Ca3Ni2O5(001) surface (Immm, #71) | ML-DFT-r2SCAN | estimated surface band gap: 1.4 eV
amorphous germanium-silicon-sulfur (43 at.% Ge, 14 at.% Si and 43 at.% S) | ML-r2SCAN+rVV10 (remark: a learned potential made the glass) | mean bond length: 2.33 angstrom
Mg3Al2Zn4Au (C2/m, #12) | ML-DFT-r2SCAN | DOS at the Fermi level: 0.28 per eV per atom
Rh5CuAl6 (Immm, #71) | ML-DFT-r2SCAN | absorptive part of the interband relative permittivity at 3 eV: 8
CdGaPS (R3m, #160), S vacancy, in the growth that favours it most | ML-r2SCAN with HSE06 band edges (remark: further charges may be stable) | E_form at the VBM (q = +2): -0.1 eV
Pt-terminated PtCoO2(0001) covered by Os(0001) | ML-r2SCAN+rVV10 (remark: this method failed a lab check) | min(W_sep, 2γ_metal): 6 J m-2
Al2Cu2Si2Se9 (P-43m, #215) | ML-r2SCAN+rVV10 | single-crystal elastic constant C44: 18 GPa
CaAu3Ga (I4mm) | ML-DFT-r2SCAN | λ at the reflectance dip: 634 nm
ScTi2Ge2 (C2, #5) | ML-DFT-r2SCAN | DOS at the Fermi level: 0.54 per eV per atom
Li2AgZn4In3 (P-4m2, #115) | ML-DFT-r2SCAN | electrical resistivity times electron mean free path (ρ·λ) for transport along the best axis: 11 ×10⁻¹⁶ Ω m²
Ba3Cu3O8 (C2/m, #12) | ML-DFT-HSE06 | largest atomic magnetic moment: 0.5 μB
BaSi2O5(100) (Pnma)/Au2O3(010) (Fdd2) interface | ML-r2SCAN+rVV10 | interfacial dipole: -2.0 eV
Cu2ZnHfS4 (I-42m, #121) | ML-DFT-r2SCAN | energy difference between the first and second conduction bands: 0.3 eV
La2PdAg3Mo4 (Cmmm) | ML-DFT-r2SCAN | single-crystal elastic constant C33: 171 GPa
CaW3Se4 (P-1, #2) | ML-r2SCAN shifted to the HSE06 gap | energy at which direct absorption first reaches 10 per micrometre: 2.0 eV
La3Sn8Zn (R3m, #160) | ML-DFT-r2SCAN | reflectivity at 450 nm: 60 %